Neural-network predictions (not simulated directly)

Crystal, Symmetry, Case, Theory, Result
MgZrNi₂Bi₂, "I-42d, No. 122", -, ML-DFT (r2SCAN), predicted logarithmic volume derivative of the minimum direct bandgap -1.08 eV
bismuth telluride, "R-3m, No. 166", -, ML-r2SCAN+rVV10, Debye velocity 1.73 km/s
CsCaAsS4, P21/m, -, ML-r2SCAN + spin-orbit coupling, hole-band spin splitting 0.00 meV
AuZr₂Ru₃, "P4/mmm, No. 123", -, ML-DFT (r2SCAN), lowest-energy plasmon 12.0 eV
LiAgSn₆O₂, "P-1, No. 2", -, ML-DFT (r2SCAN), elastic modulus 45.0 GPa
Ho₇Mg₃Sn₂₄Mo₆, "P-62m, No. 189", -, ML-DFT (r2SCAN), rms Fermi velocity ⟨v_F²⟩^(1/2) 3.18 ×10⁵ m/s
In₂LaAs₃, "I-4m2, No. 119", -, ML-r2SCAN+rVV10, C13 44 GPa
Ga(OH)₃, "P2₁2₁2₁, No. 19", at a temperature of 300 K, ML-DFT (r2SCAN), CV per unit volume 2.76 MJ/(m³ K)
TiCd(PO₄)₂, "P-1, No. 2", -, ML-DFT (r2SCAN), ΔE(VB1–VB2) 0.045 eV
Ba₂CoAgBi₂F₁₈, "P-1, No. 2", -, ML-r2SCAN+rVV10, highest long-wavelength LO phonon frequency ωLO 608 cm-1
BaAg₂BiRh₅, "P4/mmm, No. 123", -, ML-DFT (r2SCAN), imaginary part of the dielectric function at 633 nm 19.8
Cu₃TaTe₄ (110)/cubic ZnS (110) interface, -, -, ML-r2SCAN+rVV10, interface dipole Δ -0.39 eV
Th(HPO₃)₂, "P31m, No. 157", -, ML-r2SCAN+rVV10, electron effective mass for density of states calculations 12.4 m_0
IrCu₄, "R-3m, No. 166", -, ML-r2SCAN+rVV10, "ε″ (interband, 0.75 eV) 57"
GdFeO3-type BiRhO₃, -, at a temperature of 300 K, ML-DFT (r2SCAN), median speed of heat-carrying phonons 2.25 km/s
K₂Nb₃SbO₁₁, "C2/c, No. 15", -, ML-DFT (r2SCAN), non-SOC r2SCAN band gap 3.23 eV
Sr₂AtF₃, "P4/nmm, No. 129", -, ML-DFT (r2SCAN), elastic modulus 53 GPa
CaTiSb(PO₄)₃, "R3c, No. 161", at a temperature of 300 K, ML-r2SCAN+U, frequency at which the normalised accumulated lattice thermal conductivity reaches 50% 57.3 cm-1
Ni3Ca4, Ia-3d, -, ML-DFT (r2SCAN), small-sphere absorption in water over the 700–1350 nm range 6.78 μm²/μm³
BaV₄Sn₁₂, "Im-3, No. 204", -, ML-r2SCAN+rVV10, "ε″ (interband, 1.5 eV) 35.2"
Y₂PdNi, "P2₁/m, No. 11", -, ML-DFT (r2SCAN), "ε″ (interband, 5 eV) 5.88"
Sr₂InPd₃, "P4/mmm, No. 123", -, ML-DFT (r2SCAN), elastic modulus 53 GPa
Mg₃Zr₂Ga₇, "R-3m, No. 166", -, ML-DFT (r2SCAN), width of the photon-energy range with hyperbolic dispersion 0.000 eV
chalcopyrite Ga₂SbAs, -, -, ML-r2SCAN+rVV10, frequency of the highest phonon mode 266 cm-1
GaO₂, "R-3m, No. 166", -, ML-r2SCAN+U+rVV10, specific heat capacity at constant volume cV (T = 298 K) 0.556 J g⁻¹ K⁻¹
ThRuGa, "P-62m, No. 189", -, ML-DFT (r2SCAN), L* value 78.4
GaSb₀.₈₇₅As₀.₁₂₅/GaSb heterojunction (substrate: InP(001)), -, -, ML-HSE06 + spin-orbit coupling, predicted energy gap of the first layer 0.64 eV
ZnMnWO₆, "P-31c, No. 163", -, ML-r2SCAN+U, vibrational Helmholtz free energy at 1000 K -192 meV atom⁻¹
Cu₂HfSn₄, "R-3m, No. 166", -, ML-DFT (r2SCAN), reflectivity at the bottom of the spectral dip 59.0 %
Hf₃MnN, "Pm-3m, No. 221", -, ML-DFT (r2SCAN), "ε″ (interband, 0.75 eV) 27.5"
Hf2Ti2MnAu2, C222, -, ML-DFT (r2SCAN), site magnetic moment (max.) 3.24 μ_B
SrIn₂HfS₄, "I222, No. 23", -, ML-r2SCAN shifted to the HSE06 gap, birefringence in the long-wavelength limit 0.194